These calculated values have been blurred a little, so none is exact.

The approximate HSE06+SOC functional places the ΔΦ<sub>Bn</sub> for a-Ti<sub>0.50</sub>Si<sub>0.50</sub>/Si (contact sample 17, dopant: As_Si, plane 5, site 1, NN: 4 Si) at -1.0 eV.
What does approximate HSE06+SOC give for the ΔΦ<sub>Bn</sub> of Sb for Ge in the film (site 3, with 1 Ti and 3 Ge as neighbours) at a contact of amorphous Ti0.50(Si,Ge)0.50 on Si0.5Ge0.5, sample 11? -0.16 eV.
When a-Mo<sub>0.33</sub>Si<sub>0.67</sub>/Si (contact sample 3, dopant: Sn_Si, plane 4, site 1, NN: 4 Si) is treated with approximate HSE06+SOC, the ΔΦ<sub>Bn</sub> is about -0.3 eV.
For S for Ge in the film (site 2, with 2 Ni and 3 Ge as neighbours) at a contact of amorphous Ni0.50Ge0.50 on Ge, sample 3, we find the approximate HSE06+SOC ΔΦ<sub>Bn</sub> to be -0.17 eV.
Method: approximate r2SCAN (VASP, relaxed, k points: 4); property: ΔΦ<sub>Bn</sub>; structure: substitutional As on Si site 1 (1 Co and 3 Si neighbors) in layer 1 of the a-Co<sub>0.50</sub>Si<sub>0.50</sub>/Si interface (sample 2); value: -0.2 eV.
If you need the ΔΦ<sub>Bn</sub> for Sb for Ge in plane 1 (site 3, with 1 Ti, 2 Ge and 1 Si as neighbours) at a contact of amorphous Ti0.33(Si,Ge)0.67 on Si0.5Ge0.5, sample 2, approximate HSE06+SOC gives about -0.29 eV.
Estimated ΔΦ<sub>Bn</sub> for substitutional Sb on Si site 4 (4 Ti and 3 Si neighbors) in layer 1 of the a-Ti<sub>0.50</sub>Si<sub>0.50</sub>/Si interface (sample 1) (approximate HSE06+SOC): -0.1 eV.
Here the ΔΦ<sub>Bn</sub> for substitutional Ga on Si site 4 (1 Ti and 4 Si neighbors) in layer 2 of the a-Ti<sub>0.50</sub>Si<sub>0.50</sub>/Si interface (sample 19) is given by approximate r2SCAN (VASP, relaxed) as 0.27 eV.
The short answer is that the approximate HSE06 (Ansatz, unrelaxed) ΔΦ<sub>Bn</sub> for a-Ti<sub>0.50</sub>Si<sub>0.50</sub>/Si (contact sample 14, dopant: Ga_Si, plane 3, site 4, NN: 4 Si) is about 0.40 eV.
